Estimated by a model fitted to DFT

[estimated r2SCAN] monoclinic hafnium oxide, Fe diffusing interstitially, q = +3: migration barrier = 3.34 eV
[ML-estimated r2SCAN] InP (F-43m), W migration by the interstitial mechanism, zinc-blende, charge +3: migration barrier = 1.63 eV
[ML-estimated r2SCAN] cuprite cuprous oxide, In diffusing interstitially, q = +3: migration barrier = 0.59 eV
[ML-r2SCAN] bixbyite scandium oxide, Ag diffusing interstitially, q = +2: migration barrier = 1.51 eV
[ML-predicted r2SCAN] rhombohedral lithium tantalate, Ge diffusing interstitially, q = +4: migration barrier = 2.57 eV
[estimated HSE06] GaP (F-43m), Te migration by the vacancy mechanism, zinc-blende, on P's site, paired with a vacancy of P, charge -2: migration barrier = 3.31 eV
[ML-predicted r2SCAN] zincblende zinc sulfide, Be diffusing interstitially, q = 0: migration barrier = 0.88 eV
[ML-estimated r2SCAN] SnO2 (P42/mnm), Mo migration by the interstitial mechanism, rutile, charge +4: migration barrier = 1.44 eV
[surrogate r2SCAN] tetragonal zirconia, Ag diffusing interstitially, q = 0: migration barrier = 1.37 eV
[ML-predicted r2SCAN] wurtzite zinc oxide, B diffusing interstitially, q = +1: migration barrier = 1.06 eV
[ML-predicted HSE06] wurtzite beryllium oxide, Ga diffusing interstitially, q = +3: migration barrier = 1.5 eV
[surrogate r2SCAN] ZnTe (F-43m), Si migration by the interstitial mechanism, zinc-blende, charge +2: migration barrier = 0.7 eV
[surrogate r2SCAN] bixbyite yttrium oxide, Pd diffusing interstitially, q = +3: migration barrier = 1.61 eV
[surrogate HSE06] Si (Fd-3m), Fe migration by the vacancy mechanism, diamond-cubic, on Si's site, paired with a vacancy of Si, charge -1: migration barrier = 1.37 eV
[estimated r2SCAN] rhombohedral lanthanum aluminate, Ta diffusing interstitially, q = +2: migration barrier = 1.86 eV
[ML-estimated r2SCAN] zincblende aluminum arsenide, Sb diffusing interstitially, q = +3: migration barrier = 1.64 eV
[surrogate r2SCAN] 3C-silicon carbide, C-vacancy-assisted migration of C-site Mg, q = -4: migration barrier = 4.57 eV
[ML-r2SCAN] orthorhombic yttrium fluoride, B diffusing interstitially, q = -1: migration barrier = 1.03 eV
[ML-predicted r2SCAN] tetragonal strontium titanate, Al diffusing interstitially, q = +3: migration barrier = 0.81 eV
[ML-estimated HSE06] rhombohedral yttrium oxyfluoride, Na diffusing interstitially, q = +1: migration barrier = 1.57 eV
[ML-r2SCAN] rutile germanium dioxide, C diffusing interstitially, q = +2: migration barrier = 1.73 eV
[ML-r2SCAN] α-quartz silica, O-vacancy-assisted migration of O-site P, q = -1: migration barrier = 4.74 eV
[surrogate r2SCAN] fluorite-type calcium fluoride, F-vacancy-assisted migration of F-site S, q = -2: migration barrier = 3.15 eV
[surrogate r2SCAN] garnet YAG, O-vacancy-assisted migration of O-site As, q = -1: migration barrier = 3.61 eV